Ag1 Cu1 O2 (C2/m), F on the O site
functional: ML-r2SCAN with HSE06 band edges
remark: further charges may be stable
(+1/0) charge transition level below the CBM: 0.4 eV

Ca1 O4 Se1 (I41/a), Cl on the O site
functional: ML-HSE06
remark: further charges may be stable
(+1/0) charge transition level below the CBM: 2.7 eV

Mg1 O4 Se1 (Cmcm), Al on the Mg site
functional: ML-r2SCAN with HSE06 band edges
remark: further charges may be stable
(+1/0) charge transition level below the CBM: 1.4 eV

C2 Cu1 N3 (Cmcm), Mg on the Cu site
functional: ML-DD-RSH-CAM
remark: further charges may be stable
(+1/0) charge transition level below the CBM: 0.8 eV

Al1 N1 (P42/mnm), Cr on the Al site
functional: ML-r2SCAN with HSE06 band edges
remark: further charges may be stable
(+1/0) charge transition level below the CBM: 2.7 eV

2H-AgAlO2, F on the O site
functional: ML-r2SCAN with HSE06 band edges
remark: further charges may be stable
(+1/0) charge transition level below the CBM: 0.1 eV

Mg1 O3 Ti1 (R-3), Zn on the Ti site
functional: ML-r2SCAN with HSE06 band edges
remark: further charges may be stable
(+1/0) charge transition level below the CBM: 4.3 eV

P6 S18 Zn4 (C2/m), As on the S site
functional: ML-HSE06
remark: further charges may be stable
(+1/0) charge transition level below the CBM: 2.1 eV

Bi6 O18 Te1 Zr3 (P1), Bi vacancy defect
functional: ML-r2SCAN with HSE06 band edges
remark: further charges may be stable
(+1/0) charge transition level below the CBM: 2.9 eV

Cd2TeSe (I-42d), Y on Cd's site
functional: ML-HSE06
remark: further charges may be stable
(+1/0) charge transition level below the CBM: 0.0 eV

ordered Ga0.25Al0.75N (P-43m), Si on the Al site
functional: ML-DD-RSH-CAM
remark: further charges may be stable
(+1/0) charge transition level below the CBM: 0.2 eV

As4 Be1 Mg1 Sn2 (I-4), Mg vacancy defect
functional: ML-r2SCAN+rVV10 with HSE06 band edges
remark: further charges may be stable
(+1/0) charge transition level below the CBM: 0.9 eV